Machine-learning estimates for possibly hypothetical materials (not first-principles results)

We ran ML-r2SCAN+rVV10 on orthorhombic LaLuO3(100)/cubic TiC(100), coincidence cell 2 (remark: this method failed a lab check) and found that its work of interfacial separation is 1.39 J m⁻².
We ran ML-r2SCAN+rVV10 on cubic Ge(100)/Ca2ZnY2(010) (Ibam) (remark: this method failed a lab check) and found that its work of interfacial separation is 2.31 J m⁻².